# Surrogate-model predictions for possibly hypothetical materials

ML-r²SCAN+U shifted to the HSE06 gap predicts that BiNiPuO<sub>6</sub> (P-31c, No. 163) has a Δn(589 nm) of 0.208.
ML-r²SCAN+rVV10 predicts that Se<sub>32</sub>Ca<sub>27</sub>As<sub>21</sub>Ge<sub>20</sub> glass (remark: a learned potential made the glass) has an average atomic coordination of 4.3.
ML-DFT-r2SCAN predicts that CoRh4MgBi2 (P4/mmm) has an imaginary part of the interband dielectric function at 2 eV of 24.5.
ML-DFT-r2SCAN gives DyAgGe (Pnma, No. 62) a reflectance (λ = 650 nm) of 50.8 %.
ML-DFT-r2SCAN gives Pt<sub>3</sub>AgC (Cmcm, No. 63) a plasmonic quality factor −ε<sub>1</sub>/ε<sub>2</sub> at 633 nm of 0.23.
ML-r²SCAN+rVV10 shifted to the HSE06 gap predicts that Hf(TeO<sub>3</sub>)<sub>2</sub> (R3, No. 146) has a double refraction at long wavelengths of 0.122.
ML-DFT-r2SCAN gives Fe<sub>8</sub>Ni<sub>9</sub>Pd<sub>7</sub>Pt<sub>12</sub> (Cm, No. 8) a D(E<sub>F</sub>) of 0.63 per eV per atom.
ML-DFT-r2SCAN gives Y<sub>3</sub>Fe<sub>8</sub>SbRh<sub>5</sub> (C2/m, No. 12) a lightness in the CIE L*a*b* color space of 78.8.